## LaGeCu₄ (P-6m2, No. 187)
ML-DFT-r2SCAN results
resistivity ρ at 300 K: 24.9 uOhm cm

## Cu₂In₃Al (P-4m2, No. 115)
ML-DFT-r2SCAN results
resistivity ρ at 300 K: 5.2 uOhm cm

## YFe₃Si₂ (P6₃/mmc, No. 194)
ML-DFT-r2SCAN results
resistivity ρ at 300 K: 22.5 uOhm cm

## ThPt₂ (I4/mmm, No. 139)
ML-DFT-r2SCAN results
resistivity ρ at 300 K: 9.8 uOhm cm

## Ca₂CuAu₆ (P-3m1, No. 164)
ML-DFT-PBEsol results
resistivity ρ at 300 K: 15.6 uOhm cm

## PtAuSn₂ (P-3m1, No. 164)
ML-DFT-r2SCAN results
resistivity ρ at 300 K: 10.2 uOhm cm

## Zr3Fe4Ge4 (Immm)
ML-DFT-r2SCAN results
resistivity ρ at 300 K: 89 uOhm cm

## Ni8Si2N3 (Pmmn)
ML-DFT-PBEsol results
resistivity ρ at 300 K: 45.1 uOhm cm

## Ce5Sc10CuSn9Ir2 (P1)
ML-DFT-r2SCAN results
resistivity ρ at 300 K: 162 uOhm cm

## Ca₂CuIn₃ (P3m1, No. 156)
ML-DFT-r2SCAN results
resistivity ρ at 300 K: 25.1 uOhm cm

## Sr₃ScInPt (P1, No. 1)
ML-DFT-r2SCAN results
resistivity ρ at 300 K: 103 uOhm cm

## ZrZn₈InSi (I4/mmm, No. 139)
ML-DFT-r2SCAN results
resistivity ρ at 300 K: 16.8 uOhm cm

## Sc₂VB₆ (P6/mmm, No. 191)
ML-DFT-PBEsol results
resistivity ρ at 300 K: 11.5 uOhm cm

## Ca₂O (P-3m1, No. 164)
ML-DFT-r2SCAN results
resistivity ρ at 300 K: 10.2 uOhm cm

## Y₂Cu₃As₅ (P4mm, No. 99)
ML-DFT-r2SCAN results
resistivity ρ at 300 K: 21.6 uOhm cm

## YPt₃B (P4mm, No. 99)
ML-DFT-r2SCAN results
resistivity ρ at 300 K: 8.0 uOhm cm

## Ba₂PtIn₂As₃ (P-6m2, No. 187)
ML-DFT-PBEsol results
resistivity ρ at 300 K: 61 uOhm cm

## ScB (P3m1, No. 156)
ML-DFT-r2SCAN results
resistivity ρ at 300 K: 27.4 uOhm cm

## Y₂IrPd₃Ga₄ (P-4m2, No. 115)
ML-PBEsol + SOC results
resistivity ρ at 300 K: 36.7 uOhm cm

## YAg₂Al₃ (P6/mmm, No. 191)
ML-DFT-r2SCAN results
resistivity ρ at 300 K: 16.0 uOhm cm

## TaNbReIn (P4/nmm, No. 129)
ML-DFT-r2SCAN results
resistivity ρ at 300 K: 31.9 uOhm cm

## Er₇Mn₁₄FeGe₁₆ (Pmmm, No. 47)
ML-DFT-PBEsol results
resistivity ρ at 300 K: 158 uOhm cm

## LaCuGa (P-62m, No. 189)
ML-PBEsol + SOC results
resistivity ρ at 300 K: 81 uOhm cm

## Ru₆ScGe (P4/mmm, No. 123)
ML-DFT-PBEsol results
resistivity ρ at 300 K: 41.3 uOhm cm

## Y3RuSb6 (Pbcm)
ML-PBEsol + SOC results
resistivity ρ at 300 K: 58 uOhm cm

## La₃YNi₄ (Pmm2, No. 25)
ML-DFT-PBEsol results
resistivity ρ at 300 K: 44.6 uOhm cm

## BaPt₂As₂ (I4/mmm, No. 139)
ML-PBEsol + SOC results
resistivity ρ at 300 K: 45.9 uOhm cm

## Ho₆Ta₄Fe₃Pd₂Pt₂₄ (Pm, No. 6)
ML-DFT-r2SCAN results
resistivity ρ at 300 K: 48 uOhm cm

## Co3Bi16Ir3Rh2 (Cmcm)
ML-DFT-r2SCAN results
resistivity ρ at 300 K: 75 uOhm cm

## Zr5Ge3N (P63/mcm)
ML-DFT-r2SCAN results
resistivity ρ at 300 K: 71 uOhm cm

## Mn₂Co₂₁Ni₂₁B₁₂Rh₂ (Fm-3m, No. 225)
ML-DFT-r2SCAN results
resistivity ρ at 300 K: 29.9 uOhm cm

## Li5CaSc3Pd6Au2 (P-42m)
ML-DFT-r2SCAN results
resistivity ρ at 300 K: 12.9 uOhm cm